A fitted model's guesses (not first-principles results):

ML-DFT (r2SCAN) run on Nb6MoRu (space group I4/mmm) (remark: without LO-TO splitting) finished: highest Γ-point phonon frequency = 259 cm⁻¹
ML-DFT (r2SCAN) run on Sr4Mg8Cd3O15 (space group P21/c) (remark: without LO-TO splitting) finished: highest Γ-point phonon frequency = 663 cm⁻¹
ML-hybrid DFT (HSE06) run on YVO4 (space group P2/c) (remark: without LO-TO splitting) finished: highest Γ-point phonon frequency = 881 cm⁻¹
ML-DFT (r2SCAN) run on C8H12O2 (space group P-1) (remark: without LO-TO splitting) finished: highest Γ-point phonon frequency = 3125 cm⁻¹
ML-DFT (r2SCAN) run on Ba5NbZn3F21 (space group P2) (remark: without LO-TO splitting) finished: highest Γ-point phonon frequency = 591 cm⁻¹
ML-DFT (r2SCAN) run on Na3AgN4O8 (space group P63/mmc) (remark: without LO-TO splitting) finished: highest Γ-point phonon frequency = 1460 cm⁻¹
ML-r2SCAN+rVV10 run on Na6AlSnBi4 (space group P-3m1) (remark: without LO-TO splitting) finished: highest Γ-point phonon frequency = 276 cm⁻¹
ML-DFT (r2SCAN) run on Tl2CdZnF6 (space group P4/mmm) (remark: without LO-TO splitting) finished: highest Γ-point phonon frequency = 456 cm⁻¹
ML-DFT (r2SCAN) run on Sc3IrC4 (space group C2/m) (remark: without LO-TO splitting) finished: highest Γ-point phonon frequency = 1193 cm⁻¹
ML-r2SCAN+rVV10 run on CsKGeSe4 (space group P4/mnc) (remark: without LO-TO splitting) finished: highest Γ-point phonon frequency = 312 cm⁻¹
ML-DFT (r2SCAN) run on ZnSiTeO6 (space group P42nm) (remark: without LO-TO splitting) finished: highest Γ-point phonon frequency = 858 cm⁻¹
ML-DFT (r2SCAN) run on Lu7InGaAs3Se8 (space group P-1) (remark: without LO-TO splitting) finished: highest Γ-point phonon frequency = 229 cm⁻¹
ML-r2SCAN+rVV10 run on Ca9Pb12S7O14 (space group R3) (remark: without LO-TO splitting) finished: highest Γ-point phonon frequency = 531 cm⁻¹
ML-r2SCAN+U run on betaII-Li2ZnSiO4 (remark: without LO-TO splitting) finished: highest Γ-point phonon frequency = 927 cm⁻¹
ML-DFT (r2SCAN) run on Li3CrGaGe3 (space group P-6m2) (remark: without LO-TO splitting) finished: highest Γ-point phonon frequency = 374 cm⁻¹
ML-r2SCAN+rVV10 run on Mg3Zr2Ge6Ru2Se11 (space group Immm) (remark: without LO-TO splitting) finished: highest Γ-point phonon frequency = 303 cm⁻¹